SrTmCuSe2S in P2_1
functional: ML-r2SCAN and r2SCAN+rVV10
static dielectric constant: 14.0